Nb₅Ti₄ (I4/mmm) | ML-r²SCAN | plasma energy ħω_p 4.62 eV
SbRu₃S₉ (P1̄) | ML-r2SCAN, from the Fermi surface | average unscreened plasma frequency 1.42 eV
Sn₂CuSeS₃ (R3̄m) | ML-r2SCAN+rVV10 | plasma energy ħω_p 2.92 eV
Bi₂GaMg₃ (C2/m) | ML-r2SCAN+rVV10 | plasma energy ħω_p 3.75 eV
AlMgSi (P4/nmm) | ML-r²SCAN | plasma energy ħω_p 6.27 eV
InMn₈Nb₃ (C2/m) | ML-r²SCAN | plasma energy ħω_p 1.42 eV
AgMg₁₅ (P6̄m2) | ML-r²SCAN | plasma energy ħω_p 5.94 eV
Ga₂PtOsY (I4̄m2) | ML-r²SCAN | plasma energy ħω_p 4.34 eV
NiPtCa₄ (C2/c) | ML-r²SCAN | plasma energy ħω_p 2.61 eV
Zn2Cu7Te6Pt6 (Imm2) | ML-r²SCAN | plasma energy ħω_p 3.26 eV
Nb₁₅Se₁₉ (R3̄c) | ML-r²SCAN | plasma energy ħω_p 1.25 eV
Pt₁₈Ni₂Ti₁₅Hf (P1) | ML-r²SCAN | plasma energy ħω_p 2.14 eV
ordered Ba₀.₁Sr₀.₁₅Ca₀.₇₅ (P6/mmm) | ML-r²SCAN | plasma energy ħω_p 1.78 eV
NbZr (Pmmn) | ML-r²SCAN | plasma energy ħω_p 4.63 eV
Fe5Pd2Pt5 (C2/m) | ML-r²SCAN | plasma energy ħω_p 4.78 eV
Al₃Sc₂Ge (R3̄m) | ML-r²SCAN | plasma energy ħω_p 4.04 eV
LaAg₂BaSb (P4/nmm) | ML-r2SCAN+rVV10 | plasma energy ħω_p 2.28 eV
LaPd2PtGe (I4mm) | ML-r²SCAN | plasma energy ħω_p 4.23 eV
Ti6WTe2 (P-62m) | ML-r²SCAN | plasma energy ħω_p 2.05 eV
Ba2AuGe7 (P4mm) | ML-r²SCAN | plasma energy ħω_p 4.75 eV
In₃RuSc₃Si₂ (P6̄2m) | ML-r²SCAN | plasma energy ħω_p 2.26 eV
Ti2MoS4 (C2/m) | ML-r²SCAN | plasma energy ħω_p 1.82 eV
TaCoSi2 (Immm) | ML-r²SCAN | plasma energy ħω_p 2.62 eV
Sn2Ir3Zn6 (C2/m) | ML-r²SCAN | plasma energy ħω_p 4.25 eV
LuTmCN (Imm2) | ML-r2SCAN, from the Fermi surface | average unscreened plasma frequency 4.12 eV
Au₂CuPd₈ (C2/m) | ML-r²SCAN | plasma energy ħω_p 4.38 eV
HfZr2Si2Pd18 (Imm2) | ML-r²SCAN | plasma energy ħω_p 3.01 eV
Ag₂Sr₃Si₃ (Cmcm) | ML-r²SCAN | plasma energy ħω_p 2.67 eV
In₂V₂Ti₂₂GeB₃₆ (Pmm2) | ML-r²SCAN | plasma energy ħω_p 2.64 eV
Y3Ga2Sn2 (P4/mmm) | ML-r²SCAN | plasma energy ħω_p 3.40 eV
InSiAs (P6̄m2) | ML-r²SCAN | plasma energy ħω_p 3.10 eV
Be₇Ni₂Ta₃ (R3̄m) | ML-r²SCAN | plasma energy ħω_p 3.57 eV